A neutral oxygen vacancy in tetragonal Si6SnP6O5 in P4/mmm, #123 (O-rich) was studied in ML-DFT-r2SCAN, where its formation energy E_f equals 4.8 eV.

Within ML-DFT-r2SCAN, the (100) surface of AuInBi in C2/m is found to have a surface energy per unit area of 0.4 J m⁻².

Tm migration by the interstitial mechanism in Tm2MnO4 in I41/acd (charge: 2, path: the easiest) was studied in ML-r2SCAN+U on a learned potential's paths, where its activation energy for migration equals 1.5 eV.

Within ML-HSE06 + SOC, the InxGa1−xP (x = 0.625)/Si1−xGex (x = 0.75) interface, pseudomorphic on Si(001) (remark: this method failed a lab check) is found to have a valence band step from Si0.25Ge0.75 to In0.625Ga0.375P of -0.7 eV.